Estimated by a model fitted to DFT

Within ML-r2SCAN+rVV10, YGa2(0001) on top of Rb2PbCl6(110) (remark: this method failed a lab check: work of separation) is found to have a work per unit area to separate the interface into two free surfaces of 3.29 J/m².

Within ML-r2SCAN+rVV10, CoAl(110) deposited on YSi(010) (CrB type) (remark: this method has passed no lab check, and failed one on pairs that react) is found to have a reversible work per unit area to separate the interface into two free surfaces of 2.46 J/m².

Within ML-r2SCAN+rVV10, Nb2GaC(0001) on top of TiC(100) is found to have a work per unit area to separate the interface into two free surfaces of 4.17 J/m².

Within ML-r2SCAN+rVV10, Ni2In3(10-10) on top of CrB4(100) is found to have a work per unit area to separate the interface into two free surfaces of 3.38 J/m².

Within ML-r2SCAN+rVV10, Nb2AlC(0001) on top of Ba3Nb2O8(0001) (remark: this method failed a lab check: work of separation) is found to have a work per unit area to separate the interface into two free surfaces of 1.38 J/m².

Pm-3m Fe4N(100) on P-1 HfZrO4(001) [baddeleyite (001)] was studied in ML-r2SCAN+rVV10 (remark: this method failed a lab check: work of separation), where its work per unit area to separate the interface into two free surfaces equals 2.26 J/m².

Within ML-r2SCAN+rVV10, P6422 TaSi2(10-11) on I4/mcm Nb5Ge3(110) is found to have a work per unit area to separate the interface into two free surfaces of 3.77 J/m².

Within ML-r2SCAN+rVV10, PdAs2(111) on top of Li2Se(111) (remark: this method failed a lab check: work of separation) is found to have a work per unit area to separate the interface into two free surfaces of 0.87 J/m².

ZrH2(112) on top of Al(110) was studied in ML-r2SCAN+rVV10, where its work per unit area to separate the interface into two free surfaces equals 2.01 J/m².

Within ML-r2SCAN+rVV10, Mg(0001) on top of LaRh2(110) is found to have a work per unit area to separate the interface into two free surfaces of 2.46 J/m².

NbSe2(0001) on top of RbErS2(0001) was studied in ML-r2SCAN+rVV10 (remark: this method failed a lab check: work of separation), where its work per unit area to separate the interface into two free surfaces equals 0.36 J/m².

Within ML-r2SCAN+rVV10, P42/mnm TiO2(100) on I-42d SiO2(001) is found to have a work per unit area to separate the interface into two free surfaces of 1.72 J/m².

Within ML-r2SCAN+rVV10, Pm-3m YbHg(110) on P6/mmm ScB2(10-11) is found to have a work per unit area to separate the interface into two free surfaces of 2.21 J/m².

BaPbO3(100) on top of tetragonal GeO2(110) was studied in ML-r2SCAN+rVV10, where its work per unit area to separate the interface into two free surfaces equals 1.24 J/m².

Within ML-r2SCAN+rVV10, CoGa(110) on top of Mo(111) is found to have a work per unit area to separate the interface into two free surfaces of 3.87 J/m².

Within ML-r2SCAN+rVV10, Re(0001) on TiSi2(111) (C49 structure) (remark: this method has passed no lab check, and failed one on pairs that react) is found to have a reversible work per unit area to separate the interface into two free surfaces of 3.97 J/m².